Surrogate-model predictions

surrogate r2SCAN+rVV10 predicts that a film of tetragonal Zr2Si(001) on cubic TiW(100) [bcc (100)] has a work of separation per unit area of 4.61 J m⁻².